ML-r2SCAN+rVV10 with HSE06 band edges gives YPt2(111) [Fd-3m] on top of InS(010) [Pnnm] (remark: this method failed a lab check) an electron barrier height of 0.86 eV. ML-r2SCAN+rVV10 predicts that bilayer Pb3SiTe6 (remark: this method failed a lab check) has a separation energy per unit area of 0.319 J/m2. ML-r²SCAN gives CaRuO3 (R-3c) an intraband plasma energy at the r2SCAN level of 2.75 eV. ML-r²SCAN predicts that Th6IrN4 (Cmcm) has a ρ(300 K) of 62 μΩ-cm. ML-r2SCAN on a learned potential's paths gives Os migration by the vacancy mechanism in NaNd8Ag3Os4O24 (P1) (charge: 2, path: the easiest) an Em of 2.83 eV. ML-HSE gives interstitial Zn in ZnBe3Se4 (Pmn21) (remark: further charges may be stable) a (0/1+) charge transition level above the VBM of 2.26 eV. ML-r2SCAN with HSE06 band edges predicts that Ti replacing Nb in ordered Cu3Ta0.5Nb0.5Se4 (F-43m) (remark: further charges may be stable) has a (1-/0) charge transition level above the VBM of 0.31 eV. ML-r2SCAN with hybrid band edges predicts that amorphous AlScO3 in contact with Ge (remark: a learned potential made the glass; this method failed a lab check) has an electron tunneling barrier of 2.88 eV.